Calculated results with some random noise added

{"compound": "monoclinic HfO2", "system": "interstitial Li atom with charge +1", "method": "approximate HSE06", "hopping barrier for long-range diffusion (within the (1 0 0) plane) [eV]": 1.55}